Estimated by a model fitted to DFT

## 4H-CSi (P6_3mc, no. 186), defect pair of germanium substituting for silicon and iodine substituting for carbon
ML-predicted HSE results
remark: shallow levels aren't counted
transition level below conduction band (+1/0): 0.4 eV

## monoclinic HfO2 (P2_1/c, no. 14), defect pair of interstitial oxygen and vanadium at an interstitial site
ML-predicted HSE results
remark: shallow levels aren't counted
transition level below conduction band (+1/0): 2.52 eV